{"compound": "Ga₃Ru", "space_group": "P4₂/mnm, No. 136", "system": "(001)-oriented surface, from the bulk band edges", "method": "ML-DFT-r2SCAN", "conduction band minimum below the vacuum level [eV]": 3.82}
{"compound": "NiCo₃Ga₃ZrGeO₁₃", "space_group": "P-42₁c, No. 114", "system": "(101)-oriented surface, from the bulk band edges", "method": "ML-DFT-r2SCAN", "conduction band minimum below the vacuum level [eV]": 3.47}
{"compound": "Bi₂In₂SrBa₃O₁₂", "space_group": "P1, No. 1", "system": "(100)-oriented surface, from the bulk band edges", "method": "ML-r²SCAN+U", "conduction band minimum below the vacuum level [eV]": 5.12}
{"compound": "CsUO2(TeO3)Br", "space_group": "P21/c", "system": "(110) surface, from the bulk band edges", "method": "ML-DFT-r2SCAN", "conduction band minimum below the vacuum level [eV]": 4.30}
{"compound": "Sn(SeO3)2", "space_group": "R3", "system": "(10-11) surface, from the bulk band edges", "method": "ML-DFT-HSE06", "conduction band minimum below the vacuum level [eV]": 3.95}
{"compound": "Sn₄H₁₂N₂O₁₀As₂V₂", "space_group": "P2₁/c, No. 14", "system": "(001)-oriented surface, from the bulk band edges", "method": "ML-DFT-HSE06", "conduction band minimum below the vacuum level [eV]": 2.35}
{"compound": "Co₂GaO₄", "space_group": "I4₁/a, No. 88", "system": "(101)-oriented surface, from the bulk band edges", "method": "ML-r²SCAN+U", "conduction band minimum below the vacuum level [eV]": 3.89}
{"compound": "Na₂SrSiSe₄", "space_group": "I222, No. 23", "system": "(001)-oriented surface, from the bulk band edges", "method": "ML-r²SCAN+rVV10", "conduction band minimum below the vacuum level [eV]": 2.31}